Within ML-RPBE, the (112) face of orthorhombic Sr-Ru-In compound SrRuIn4 (Cmcm) is found to have a ΔE_H (RPBE) of -0.46 eV.
The (01-12) face of rhombohedral Ca-Al-Sn-Rh compound Ca2AlSn3Rh2 (R3) was studied in ML-RPBE, where its ΔE_O (RPBE) equals -1.10 eV.
The (111) face of cubic Co-Pd compound CoPd7 (Fm-3m) was studied in ML-RPBE, where its ΔE_N (RPBE) equals 0.39 eV.
The (001) surface of DyPtGe2 (Cmcm) was studied in ML-RPBE, where its RPBE-calculated adsorption energy E_ads for CO equals -0.70 eV.
Within ML-RPBE, the (100) surface of Ba14ScGa5Ge7Ir34 (Pnma) is found to have a ΔE_S (RPBE) of -2.16 eV.
The (01-15) face of rhombohedral Al6Ni9GePt2 (R-3m) was studied in an ML model of the study of adsorption in HSE06 (starting from r²SCAN's structures), where its E_ads(Cl) from HSE06 equals -1.38 eV.
Within an ML model of the study of adsorption in HSE06 (starting from r²SCAN's structures), the (010) surface of SrCu4Ga (Cmmm) is found to have an E_ads(S) from HSE06 of -2.23 eV.
The (001) face of monoclinic CaB6O10 (P2_1/c) was studied in an ML model of the study of adsorption in HSE06 (starting from r²SCAN's structures), where its E_ads(H) from HSE06 equals 1.51 eV.
The (0001) face of hexagonal calcium gallium antimonide (Ca10Ga3Sb3) (P-62m) was studied in an ML model of the study of adsorption in HSE06+D4 (starting from r²SCAN's structures), where its O* adsorption energy ΔE_ads (hybrid DFT, HSE06+D4) equals -2.35 eV.
Within ML-DFT-r2SCAN, the (100) face of tetragonal Sc-Co-Fe compound Sc4CoFe3 (I4/mmm) is found to have a ΔE_NH3* (r2SCAN) of -1.08 eV.
Within ML-RPBE, the (021) surface of CaAgGe2 (Pnma) is found to have a ΔE_H (RPBE) of -0.08 eV.
Within ML-RPBE, the (11-20) surface of Ca6Fe4MoN8 (P3m1) is found to have a RPBE-calculated adsorption energy E_ads for OH of -1.81 eV.